ML-r2SCAN+rVV10 with HSE06 band edges predicts that the monolayer h-BN/Sb(0001) interface (remark: this method failed a lab check) has an n-type Schottky barrier height of 3.09 eV.
ML-r2SCAN+rVV10 with HSE06 band edges predicts that the monolayer MoTe₂/Re(0001) interface (remark: this method failed a lab check) has an n-type Schottky barrier height of 0.60 eV.
ML-r2SCAN+rVV10 with HSE06 band edges gives the monolayer GeSe/ZrSiS interface (remark: this method failed a lab check) an n-type Schottky barrier height of 1.45 eV.
ML-r2SCAN+rVV10 with HSE06 band edges gives monolayer h-BN on NbS2 (remark: this method failed a lab check) an n-type Schottky barrier height of 3.93 eV.